Learned estimates of DFT results for materials that may not exist (not first-principles results).

With ML-r²SCAN, we obtain for tetragonal LiNiSe₂ in I-42d, tetragonal a highest figure of merit for piezoelectric energy harvesting of 0.80 GPa.

Calculations on LiGaSe2 in I-42d with ML-r²SCAN yield a spacing of the two lowest CBs of 0.57 eV.

Calculations on RhTi6C4 in Imma with ML-r²SCAN yield a R(633 nm) of 48.1 %.

Calculations on tetragonal SmRu₄B₄ in I4₁/acd, tetragonal with ML-r²SCAN yield a visible light transmittance of a 10 nm film of 17.1 %.

With ML-r²SCAN, we obtain for monoclinic LaAl₂Zn₂Si₃ in Pm, monoclinic a volume-normalised absorption cross-section of a small spherical particle in water over 400–700 nm of 9.9 μm²/μm³.

With ML-r²SCAN, we obtain for tetragonal CaZrIr₂Si in I-4m2, tetragonal an elastic stiffness constant C33 of 208 GPa.

Calculations on tetragonal MgCeF₆ in I-42m, tetragonal with ML-PBEsol+U yield an ionic dielectric constant ε_ion of 6.7.

Calculations on orthorhombic Zr₂Fe₅Ga in Pbam, orthorhombic with ML-r²SCAN yield a R(550 nm) of 56.0 %.

With ML-HSE06, we obtain for tetragonal ThNAt in P4/nmm, tetragonal a birefringence magnitude of 0.221.

With ML-r²SCAN, we obtain for tetragonal La₆CoNiSn₂ in I4/mmm, tetragonal a T_MF of 28 K.

Calculations on monoclinic KBaNaSrO₃ in P2₁/c, monoclinic with ML-r²SCAN yield a predicted spin-orbit-corrected direct band-gap energy of 3.16 eV.

With ML-r²SCAN, we obtain for monoclinic SiPN₃ in P2₁, monoclinic a polaron mass for electrons of 1.24 m_e.

Calculations on Ge₂ON₂(110) deposited on CZTS(100) with ML-r²SCAN+rVV10 with HSE06 band edges yield a barrier height for electrons going from the substrate to the film of 1.14 eV.

Calculations on KPrBe2Tl2F10 in P2 with ML-r²SCAN shifted to the HSE06 gap yield a static index of refraction (electronic only) of 1.596.

Calculations on non-crystalline Co₅₄Ni₁₅B₁₀Se₂₁ (at.%) with ML-r²SCAN (remark: a learned potential made the glass) yield an average coordination number of 10.1.

With ML-r²SCAN, we obtain for orthorhombic LaOs₂B₂ in Fddd, orthorhombic a volume-normalised absorption cross-section of a small spherical particle in water over 400–700 nm of 11.9 μm²/μm³.

With ML-r²SCAN, we obtain for tetragonal NbFe₂Mn₃ in P4/mmm, tetragonal a DOS at E_F with SOC of 0.67 per eV per atom.

With ML-r²SCAN, we obtain for HfZr12ScPt9 in Ibam a R(633 nm) of 58.4 %.

With ML-r²SCAN, we obtain for the (10-1) surface plane of triclinic ZrGa₄Co₂CuP in P1, triclinic a half the trace of the surface stress tensor (tensile positive) of 1.78 N/m.

With ML-PBEsol, we obtain for cubic BaSrMgSeO₆ in F-43m, cubic a V/N of 11.7 Å3/atom.

Calculations on tetragonal CrCuCo₅ in P4/mmm, tetragonal with ML-r²SCAN yield a R(650 nm) of 65.7 %.

With ML-r²SCAN+rVV10 shifted to the HSE06 gap, we obtain for monoclinic RbI₂ in C2/m, monoclinic an optical absorption coefficient for vertical transitions at a wavelength of 589 nm of 0.1 per μm.

With ML-r²SCAN, we obtain for monoclinic KHg(SCN)₃ in P2₁/m, monoclinic a highest polar LO phonon frequency of 2281 1/cm.

With ML-r²SCAN with HSE06 band edges, we obtain for zinc on the titanium site in rhombohedral ZnTiTe₃ in R-3, rhombohedral (at the defect's most favorable μ limit) (remark: further charges may be stable) an energy of formation for net charge 0 with the electron chemical potential at the VBM of 1.36 eV.